Rough figures, taken from calculations and perturbed at random.

The approximate PBE0 data give the transition level above valence band (0/-2) for a defect pair of a N self-interstitial and a S-for-N substitution in AlN (aluminum nitride) (remark: the host may rearrange around S_N–N_i(-2)) as 5.20 eV.
In approximate DFT (r2SCAN), the transition level above valence band (+1/0) associated with Hf on In's site next to interstitial F in bixbyite In2O3 (Ia-3) (remark: Hf_In–F_i can rearrange into a lower defect) is about 0.2 eV.
Note that the approximate PBE0 transition level above valence band (+5/+2) for a defect pair of a N-for-O substitution and a F-for-O substitution in ZrSiO4 (zirconium silicate) (I4_1/amd) (remark: F_O–N_O(+5) may not be converged; the host may rearrange around F_O–N_O(+5)) is 1.9 eV.
The transition level above valence band (-2/-4) obtained with approximate hybrid DFT (HSE06) for a defect pair of a P-for-Si substitution and a C-for-N substitution in beta-silicon nitride (remark: some electrons of C_N–P_Si(-4) may be the host's own; C_N–P_Si(-4) may not be converged) is about 5.7 eV.
The approximate PBE0 data give the transition level above valence band (+1/0) for Mg on In's site next to Mo on In's site in bixbyite In2O3 (Ia-3) (remark: at or just beyond a band edge in HSE06) as about 3.21 eV.
The approximate PBE0 result for the transition level above valence band (-1/-3) of a defect pair of an O self-interstitial and a Si-for-La substitution in A-type lanthana (remark: the host may rearrange around Si_La–O_i(-3)) is 5.08 eV.
The approximate hybrid DFT (HSE06) number for the transition level above valence band (+1/0) of a defect pair of a Sc-for-Hf substitution and a F-for-O substitution in monoclinic hafnia (P2_1/c) is 0.4 eV.
Modelling a defect pair of a C-for-O substitution and an Al-for-In substitution in bixbyite indium(III) oxide with approximate DFT (r2SCAN), one finds that the transition level above valence band (+4/+2) is 1.0 eV.
Result for a defect pair of a C-for-O substitution and an As-for-Si substitution in low quartz (silica) (remark: As_Si–C_O(+1) can rearrange into a lower defect; As_Si–C_O can rearrange into a lower defect), approximate hybrid DFT (HSE06) level, transition level above valence band (+1/0): about 3.17 eV.
Turning to C on O's site next to C on O's site in α-quartz SiO2 (P3221), the approximate PBE0 transition level above valence band (0/-1) amounts to 6.48 eV.
The value we adopt for the approximate DFT (r2SCAN) transition level above valence band (-1/-2) of a defect pair of the Ga vacancy and a Si-for-Ga substitution in CuAu-type In0.5Ga0.5As (ordered alloy phase) (remark: Si_Ga–v_Ga(-2) can rearrange into a lower defect; Si_Ga–v_Ga can rearrange into a lower defect) is about 0.33 eV.
Q: What is the approximate DFT (r2SCAN) transition level above valence band (+1/0) for a defect pair of a Ti-for-Hf substitution and a F-for-O substitution in baddeleyite-type hafnia? A: about 3.06 eV.
The table lists the approximate hybrid DFT (HSE06) transition level above valence band (+1/0) for a defect pair of a Ca-for-Al substitution and a B-for-Al substitution in AlN (aluminum nitride) as 0.5 eV.
According to approximate hybrid DFT (HSE06), the transition level above valence band (+1/0) for the vacancy in Si (silicon) equals 0.16 eV.
In this work, the transition level above valence band (-2/-3) for the O vacancy in zircon-type hafnium silicate (remark: some electrons of v_O(-3) may be the host's own) at the approximate DFT (r2SCAN) level is 5.64 eV.
